Neural-network predictions for possibly hypothetical materials (not simulated directly).

ML-r²SCAN predicts that RhCu6Sr2 [I41/amd] has a ρλ along the worst axis of 24.0 ×10⁻¹⁶ Ω m². ML-r²SCAN predicts that CoMnAs [P-62m] has a ρλ along the worst axis of 34.8 ×10⁻¹⁶ Ω m². ML-r²SCAN gives Pt2CaSi2 [P4/mmm] a ρλ along the worst axis of 28.0 ×10⁻¹⁶ Ω m². ML-r²SCAN gives Sc2GaGeAs6 [R3m] a ρλ along the worst axis of 74 ×10⁻¹⁶ Ω m². ML-r²SCAN gives La3ScMg4 [P4/mmm] a ρλ along the worst axis of 37.4 ×10⁻¹⁶ Ω m². ML-r²SCAN predicts that Ag3Pt3Ga2 [P21/c] has a ρλ along the worst axis of 21.8 ×10⁻¹⁶ Ω m². ML-r²SCAN predicts that Ir3CoZn2Ti2Ca13 [Amm2] has a ρλ along the worst axis of 66 ×10⁻¹⁶ Ω m². ML-r²SCAN predicts that PtSn6Te3S2 [Fmmm] has a ρλ along the worst axis of 60 ×10⁻¹⁶ Ω m².